# Approximate values from a learned model

- CuTiO3 (copper titanate) (space group P-1, no. 2), at 300 K: ML-r2SCAN frequency at which the normalised accumulated lattice thermal conductivity reaches 50% 73.0 cm-1
- Sc6Co2Ga intermetallic (space group Immm, no. 71): ML-r2SCAN relative change in magnetic moment per unit volumetric strain, (dM/M)/(dV/V) 5.85
- Y3InBi2Te6 (space group Cmmm): ML-r2SCAN+rVV10 L* value 70.7
- Zr3Cu4Pt2 intermetallic (space group C2/m, no. 12): ML-r2SCAN interband ε_2 at 1.5 eV 24.8